Task: estimate the ML-DFT-r2SCAN result for SrCaAg2Y2 (P3c1).
Answer: interband ε2 at 1.5 eV 16.9

Task: estimate the ML-r2SCAN+rVV10 result for Ba19Co2Sb3Pt8 (C2/m).
Answer: interband ε2 at 1.5 eV 11.3

Task: estimate the ML-DFT-r2SCAN result for Rh2CoZr6 (P-62m).
Answer: interband ε2 at 1.5 eV 31.0

Q: What does ML-DFT-r2SCAN give for Ga6IrRuSr2 (Immm)?
A: The interband ε2 at 1.5 eV is 16.2.

Q: What does ML-DFT-r2SCAN give for BiNi5Mn (P4/mmm)?
A: The interband ε2 at 1.5 eV is 35.2.

Q: What does ML-DFT-r2SCAN give for Al3Au2Mg (Immm)?
A: The interband ε2 at 1.5 eV is 22.9.

Q: What does ML-DFT-r2SCAN give for CoNiGa8 (I4/mmm)?
A: The interband ε2 at 1.5 eV is 32.1.

Task: estimate the ML-DFT-r2SCAN result for Pt2Pd3Ag7InDy2 (P-42m).
Answer: interband ε2 at 1.5 eV 19.7

Q: What does ML-r2SCAN+rVV10 give for SnBa2GeSe6 (Fm-3m)?
A: The interband ε2 at 1.5 eV is 4.11.

Task: estimate the ML-DFT-r2SCAN result for Pd9YLa2 (P4/mmm).
Answer: interband ε2 at 1.5 eV 4.07

Task: estimate the ML-DFT-r2SCAN result for Nb3Ga2N (P4132).
Answer: interband ε2 at 1.5 eV 30.0

Q: What does ML-DFT-r2SCAN give for Ag3La2B (Fmmm)?
A: The interband ε2 at 1.5 eV is 20.8.

Q: What does ML-DFT-r2SCAN give for Ir2CoAlN (P4/mmm)?
A: The interband ε2 at 1.5 eV is 22.4.

Task: estimate the ML-DFT-r2SCAN result for Au2IrTi2 (Cmmm).
Answer: interband ε2 at 1.5 eV 24.9

Q: What does ML-DFT-r2SCAN give for Bi2Hg10Mg5P (Cmmm)?
A: The interband ε2 at 1.5 eV is 34.0.

Task: estimate the ML-DFT-r2SCAN result for Au8PdCa2Sr (Pmma).
Answer: interband ε2 at 1.5 eV 15.8

Task: estimate the ML-DFT-r2SCAN result for Y4GaMg5 (P4/mmm).
Answer: interband ε2 at 1.5 eV 25.9

Task: estimate the ML-DFT-r2SCAN result for BaInGe2 (Pnma).
Answer: interband ε2 at 1.5 eV 21.3

Task: estimate the ML-DFT-r2SCAN result for TaZnCo2SbIr3 (P4/mmm).
Answer: interband ε2 at 1.5 eV 29.1

Task: estimate the ML-DFT-r2SCAN result for Y2In5Sn5 (P-1).
Answer: interband ε2 at 1.5 eV 43.6

Task: estimate the ML-DFT-r2SCAN result for Pt3Sc4B (P4/mmm).
Answer: interband ε2 at 1.5 eV 12.5

Q: What does ML-r2SCAN+U give for SrEuMnO4 (I4mm)?
A: The interband ε2 at 1.5 eV is 1.47.

Q: What does ML-DFT-r2SCAN give for Pb2In8Tl (C2/m)?
A: The interband ε2 at 1.5 eV is 38.0.

Q: What does ML-DFT-r2SCAN give for AgSbSi (P213)?
A: The interband ε2 at 1.5 eV is 35.9.

Task: estimate the ML-r2SCAN+rVV10 result for CuTe3 (I4/mmm).
Answer: interband ε2 at 1.5 eV 25.0

Q: What does ML-DFT-r2SCAN give for Sc6AlSe5 (C2/m)?
A: The interband ε2 at 1.5 eV is 11.0.

Q: What does ML-DFT-r2SCAN give for ZnMg (P-6m2)?
A: The interband ε2 at 1.5 eV is 54.4.

Task: estimate the ML-DFT-r2SCAN result for AgPdYSr (Amm2).
Answer: interband ε2 at 1.5 eV 14.8

Task: estimate the ML-DFT-r2SCAN result for Y3SiPd2Cu3 (P-62m).
Answer: interband ε2 at 1.5 eV 19.3

Q: What does ML-r2SCAN+rVV10 give for SrGe2Bi2 (P21/m)?
A: The interband ε2 at 1.5 eV is 23.8.

Q: What does ML-DFT-r2SCAN give for GaIn2Hf3 (Pbcm)?
A: The interband ε2 at 1.5 eV is 21.6.

Q: What does ML-DFT-r2SCAN give for Zr6NiSi2 (P-62m)?
A: The interband ε2 at 1.5 eV is 27.2.